Estimated by a model fitted to DFT

{"compound": "monoclinic HfO2", "space_group": "P21/c", "system": "one Sc atom in place of a host Hf atom immediately neighbouring Se on the O sublattice", "method": "ML-estimated HSE06", "remark": "shallow levels aren't counted", "E_C − ε(+7/+5) [eV]": 5.24}
{"compound": "monoclinic ZrO2", "space_group": "P21/c", "system": "Hf on Zr's site next to Li on Zr's site", "method": "surrogate HSE06", "remark": "shallow levels aren't counted", "thermodynamic 0/-1 level above the valence band [eV]": 1.08}
{"compound": "diamond cubic Si", "system": "substitutional La on the Si sublattice paired with Pd at a Si site", "method": "ML-estimated HSE06", "remark": "shallow levels aren't counted", "transition level for +1/0 relative to the VBM [eV]": 0.62}
{"compound": "Ge-I", "system": "vacant Ge site as a nearest neighbour of substitutional Zn on the Ge site", "method": "ML-HSE06", "remark": "shallow levels aren't counted", "ε(0/-1) − E_V [eV]": 0.06}
{"compound": "Cu2O", "system": "0 state of diffusing S interstitials, cuprite", "method": "ML-predicted r2SCAN", "activation energy for migration [eV]": 0.5}
{"compound": "α-quartz SiO2", "system": "Be_Si-Hf_Si pair", "method": "surrogate HSE06", "binding energy for all-neutral constituents [eV]": 1.21}
{"compound": "orthorhombic Si2N2O", "system": "B_Si-Fe_i complex", "method": "ML-estimated HSE06", "remark": "shallow levels aren't counted", "0/-1 thermodynamic level (from VBM) [eV]": 4.59}
{"compound": "cubic AlAs", "system": "complex of a Be atom at an interstitial site and interstitial Co", "method": "ML-estimated HSE06", "association energy for Be_i(0) + Co_i(0) → Be_i–Co_i(0) [eV]": 0.44}
{"compound": "HfSiO4", "system": "-1 state of interstitial I, zircon-type", "method": "ML-estimated HSE06", "activation energy for migration [eV]": 0.35}
{"compound": "SiGe, ordered as zinc blende (the real alloy is random)", "system": "one Li atom in an interstitial position and an interstitial Li atom on neighbouring sites", "method": "ML-predicted HSE06", "neutral-state association energy [eV]": 0.06}
{"compound": "BN", "space_group": "F-43m", "system": "complex of As on the N site and substitutional Be on the B sublattice", "method": "ML-estimated HSE06", "binding energy evaluated at the conduction band's bottom [eV]": -0.43}
{"compound": "InGaZnO4", "space_group": "P2/m", "system": "Ba-on-In substitution immediately neighbouring As substituting for Ga, an ordered alloy", "method": "estimated HSE06", "remark": "shallow levels aren't counted", "transition level above valence band (+2/+1) [eV]": 0.26}